A fitted model's guesses for possibly hypothetical materials (not first-principles results):

an ML model of the study of a defect (r2SCAN+rVV10, against HSE06's band edges) run on Ag2GeTe2Se in Cmc21, interstitial H (remark: further charges may be stable) finished: defect formation energy (DFE) with EF at the center of the band gap, under defect-favoring growth conditions = 1.33 eV
ML-HSE run on Mn2BaO3 in Immm, #71 finished: optical permittivity ε_opt = 4.32